In place of calculations or measurements, all entries below give a machine-learned model's estimate of what the named method would yield. Some random noise has been added.

The ML-predicted HSE06 data give the association energy (energy released on pairing, with all species neutral) for zinc-blende AlAs containing one Be atom in place of a host Al atom and interstitial Ni as nearest neighbours as 1.8 eV.
Within the ML-predicted r2SCAN approximation, the dopant segregation energy (best interface site relative to the semiconductor interior, negative if the interface is preferred) for the P-on-Si substitution at an interface site in the YPt2 (relaxed from COD 2310882)/Si(110) stack (remark: an idealized interface) takes the value -1.17 eV.
The ML-predicted r2SCAN+rVV10 functional places the relaxed work of separation for an interface holding 4.6e14 atoms/cm² of F between Ni(111) and fluorite-type BaF2(111) (remark: this method failed a lab check: a work of adhesion's change between two substrates) at about 0.8 J/m².
The entry for W(110) on FeSi-type RhSi(001) with a sheet density of 1.3e15 B atoms per cm² trapped beneath the film (remark: not checked against measurements) records the ML-predicted r2SCAN impurity-modified work of separation as about 2.3 J/m2.
The ML-predicted HSE06 functional places the sequential binding energy (energy with which the preformed neutral cluster holds one further neutral interstitial) for a monovacancy with three Se substituted in its first shell in Si (Fd-3m) with the Hf_i defect attached at 2.3 eV.
ML-predicted r2SCAN relaxed separation energy per unit area for NiAl(110) on VSi-ended V3Si(001) (A15 structure) with F at an areal density of 13.8 nm^-2 between them (remark: not checked against measurements): about 0.3 J/m2.
The value we adopt for the ML-predicted r2SCAN best-site segregation energy (interface minus semiconductor interior) of a single B atom replacing Si in the interfacial region of Mg/SiGe(001) (remark: an idealized interface) is -0.9 eV.
The work of separation (relaxed separated slabs minus the joined interface, per unit area, with the impurity on its preferred side) obtained with ML-predicted r2SCAN for Tl(0001) deposited over 2.9 atoms/nm² of H on Zr-ended Zr2SnC(0001) (211 MAX structure) (remark: not checked against measurements) is 1.7 J/m2.
When Li(110) on anti-CdI2-type Ta2C(0001) with Cl at a coverage of 1/3 ML between them (remark: this method has passed no lab check, and failed one on pairs that react) is treated with ML-predicted r2SCAN+rVV10, the relaxed work of separation (cost per unit area of detaching the film, with the impurity on the more favourable face) is 1.9 J/m².
The table lists the ML-predicted HSE06 total cluster binding energy for a single GaTe3V defect in Si (Fd-3m) (remark: all defects neutral) as 9.59 eV.
Result for an interface between amorphous Al2Ti2O7 and Si(001) containing the Sb_Si substitutional defect (remark: an idealized interface; a learned potential made the glass), ML-predicted r2SCAN level, interface segregation energy (referenced to the dopant inside the semiconductor, negative if the best interface site attracts it): about -0.2 eV.
When Ir(111)/baddeleyite-type ZrO2(001) with 2.5 atoms/nm² of F between film and substrate (remark: not checked against measurements) is treated with ML-predicted r2SCAN, the relaxed work of separation (impurity left on the energetically preferred surface) is about 1.1 J/m2.
